# Output of a DFT surrogate for materials that may not exist (not calculations)

thorium palladium gold phosphide ThPdAuP2 (space group I-4m2) by ML-DFT (r2SCAN) => reflectance at 633 nm 46.5 %
Ru7IrO16 (space group Immm), neutral Ru vacancy, Ru-rich by ML-DFT (r2SCAN) => E_f (unrelaxed) 5.8 eV